Machine-learning estimates, not calculations

Fm-3m Ag(111) on I41/a SrAu2O4(110) by ML-estimated r2SCAN+rVV10 (remark: this method failed a lab check: work of separation) → W<sub>sep</sub> 1.64 J/m²
I4/mcm Zr2Ni(110) on Fd-3m ZrMo2(111) by ML-estimated r2SCAN+rVV10 → W<sub>sep</sub> 5.4 J/m²
TbZn(111) covered by ThGe(100) by ML-estimated r2SCAN+rVV10 → W<sub>sep</sub> 2.11 J/m²
Pm-3m Po(100) on Pm-3m YPt3(100) by ML-estimated r2SCAN+rVV10 → W<sub>sep</sub> 2.31 J/m²
interface between Nb(110) and OsB<sub>2</sub>(210) by ML-estimated r2SCAN+rVV10 (remark: this method has passed no lab check, and failed one on pairs that react) → W<sub>sep</sub> 4.56 J/m²
P63/mmc Ru(0001) on Fm-3m BaSe(100) by ML-estimated r2SCAN+rVV10 (remark: this method failed a lab check: work of separation) → W<sub>sep</sub> 1.23 J/m²
Zn<sub>2</sub>SnO<sub>4</sub>(001) [spinel (100)] covered by Rh(100) by ML-estimated r2SCAN+rVV10 (remark: this method failed a lab check: work of separation) → W<sub>sep</sub> 2.2 J/m²
Pnma GdAlO3(001) on Pnma ScAlO3(001) by ML-estimated r2SCAN+rVV10 → W<sub>sep</sub> 3.55 J/m²
interface between Hf(0001) and MoO<sub>2</sub>(010) by ML-estimated r2SCAN+rVV10 (remark: this method has passed no lab check, and failed one on pairs that react) → W<sub>sep</sub> 4.24 J/m²
interface between Mg(0001) and W<sub>2</sub>B(101) by ML-estimated r2SCAN+rVV10 (remark: this method has passed no lab check, and failed one on pairs that react) → W<sub>sep</sub> 2.81 J/m²
BaCu<sub>2</sub>S<sub>2</sub>(100) covered by NaYS<sub>2</sub>(0001) by ML-estimated r2SCAN+rVV10 → W<sub>sep</sub> 1.13 J/m²
Hf(0001) on MoN(0001) (δ-MoN structure) by ML-estimated r2SCAN+rVV10 (remark: this method has passed no lab check, and failed one on pairs that react) → W<sub>sep</sub> 5.37 J/m²
Ni<sub>3</sub>S<sub>2</sub>(10-11) covered by PdHg(101) by ML-estimated r2SCAN+rVV10 → W<sub>sep</sub> 1.4 J/m²
NaH(100) covered by IrO<sub>2</sub>(100) by ML-estimated r2SCAN+rVV10 (remark: this method failed a lab check: work of separation) → W<sub>sep</sub> 0.89 J/m²
TiO<sub>2</sub>(112) [I4<sub>1</sub>/amd] covered by CaCN<sub>2</sub>(01-12) by ML-estimated r2SCAN+rVV10 → W<sub>sep</sub> 0.61 J/m²
LaSeF(10-10) covered by CrB(010) by ML-estimated r2SCAN+rVV10 (remark: this method failed a lab check: work of separation) → W<sub>sep</sub> 0.74 J/m²